Neural-network predictions for known or invented materials (not first-principles results):

a-SiO2/a-HfO2 heterostructure with a ternary oxide interlayer of 50 cation% U and 50 cation% Y by ML-r²SCAN (remark: a learned potential made the glass; this method failed a lab check; the HfO2 is largely crystalline) => threshold shift -0.21 V
InxGa1−xAs (x = 0.8125)/GaAs1−xSbx (x = 0.5625) heterojunction (substrate: AlP0.625Sb0.375(001)) by ML-HSE06 with spin–orbit coupling (remark: this method failed a lab check) => hole barrier from the first layer into the second -0.4 eV